compound & symmetry & theory & mean interband ε″ (800–2500 nm) \\
\hline
MoRh8 & No. 139 & ML-r2SCAN meta-GGA & 95.0 \\
Ti3Mn5Ni20B2 & No. 156 & ML-r2SCAN meta-GGA & 49.4 \\
Ca2Ag2Sn & No. 15 & ML-r2SCAN meta-GGA & 38.4 \\
ThTi3Ge2WC3 & No. 12 & ML-r2SCAN meta-GGA & 35.3 \\